A fitted model's guesses for known or invented materials (not simulated directly)

Within ML-r²SCAN, V7W in I4/mmm is found to have an energy of formation of 0.0 eV/atom.
MgMnOSe in Pca21 was studied in ML-r²SCAN, where its energy of formation equals -1.8 eV/atom.
Al4PdRu2 in Cmmm was studied in ML-r²SCAN, where its energy of formation equals -0.7 eV/atom.
Within ML-r²SCAN, RhPtBeZn in F-43m is found to have an energy of formation of -0.6 eV/atom.